These calculated values have been blurred a little, so none is exact.

With the approximate r2SCAN+rVV10 with HSE06 band edges functional, the hole barrier for V2AlC(10-10) deposited on CuScS2(11-20) (remark: this method failed a lab check: a barrier's change between two metals on one substrate) works out to 1.26 eV.
In this work, the hole barrier for Au3In/Ge(001) (remark: this method failed its lab check) at the approximate r2SCAN with HSE06 band edges level is about 0.2 eV.
Approximate r2SCAN+rVV10 with HSE06 band edges | WC(10-10) deposited on Zn2SnO4(010) [spinel (110)] (remark: this method failed a lab check: a barrier's change between two metals on one substrate) | hole barrier | 2.68 eV
At the approximate r2SCAN+rVV10 with HSE06 band edges level, the hole barrier for LaMg3(100) deposited on RuSi(100) (remark: this method failed a lab check: a barrier's change between two metals on one substrate) is about 0.00 eV.
At the approximate r2SCAN+rVV10 with HSE06 band edges level, the hole barrier for TiN(100) deposited on CaF2(110) (remark: this method failed a lab check: a barrier's change between two metals on one substrate) is about 7.57 eV.
For HfSi2(010) deposited on tetragonal BaTiO3(100) (remark: this method failed a lab check: a barrier's change between two metals on one substrate), we find the approximate r2SCAN+rVV10 with HSE06 band edges hole barrier to be about 2.98 eV.
